Surrogate-model predictions

Q: What does ML-predicted HSE06 give for La in place of one Hf atom beside Ge at a Hf site in Hf0.5Zr0.5O2 in hafnia's polar orthorhombic form, with Hf and Zr in alternate (001) planes (remark: shallow levels aren't counted)?
A: The transition level below conduction band (+2/+1) is 5.16 eV.